# Learned estimates of DFT results for known or invented materials (not first-principles results)

Calculations on a Cu3Au-type VIr3 (111)/cubic hafnium oxide (111) stack with ML-r2SCAN+rVV10 with HSE06 band edges (remark: this method failed a lab check) yield a barrier height ΦBn of 2.27 eV.